Learned estimates of DFT results for real and hypothetical materials.

With ML-r²SCAN+rVV10, we obtain for a-As23Te73Se4 (remark: a learned potential made the glass) a density ρ of 5.5 g cm⁻³.